# A fitted model's guesses for known or invented materials (not calculations)

ML-r2SCAN run on CaLi2O2 [P63/mmc] finished: ion-clamped dielectric constant (r²SCAN) = 3.1
ML-HSE06 run on KRb6Tl2As4Au3Se16 [P21/m] finished: electronic dielectric constant = 5.4
ML-r2SCAN run on Bi2AcPO7 [P21/c] finished: ion-clamped dielectric constant (r²SCAN) = 4.3
ML-HSE06 run on Rb5CsBr6 [C2/m] finished: electronic dielectric constant = 2.4
ML-r2SCAN run on MgGeN2 [P-4m2] finished: ion-clamped dielectric constant (r²SCAN) = 4.8
ML-r2SCAN0 run on NbSbO4 [Cm] finished: electronic dielectric constant = 4.5
ML-HSE06 run on Gd2MgCrO6 [C2/m] finished: electronic dielectric constant = 4.7
ML-r2SCAN run on AlHSe [P42/mmc] finished: ion-clamped dielectric constant (r²SCAN) = 6.3
ML-HSE06 run on NpY2Cs2Se6 [P42/mbc] finished: electronic dielectric constant = 5.0
ML-HSE06, on the structure from r2SCAN+U run on CaRu(CO3)2 [C2/c] finished: electronic dielectric constant = 3.3
ML-r2SCAN and r2SCAN+rVV10 run on Ga2SrBaSe5 [P21/c] finished: electronic dielectric constant = 5.8
ML-HSE06 run on TiSeO4 [Pnma] finished: electronic dielectric constant = 4.2
ML-HSE06 run on AlCuAgF6 [C2/c] finished: electronic dielectric constant = 2.2
ML-r2SCAN run on MgScSe(AlSe3) [Pnma] finished: ion-clamped dielectric constant (r²SCAN) = 6.4
ML-HSE06 run on RuLuO4 [P2/c] finished: electronic dielectric constant = 6.5
ML-r2SCAN run on In2Si3O9 [P63/m] finished: ion-clamped dielectric constant (r²SCAN) = 2.8